Predictions of a model fitted to DFT for real and hypothetical materials

Calculations on HfAu(170) in Cmcm with ML-DFT-r2SCAN yield an E_surf of 1.64 J m⁻².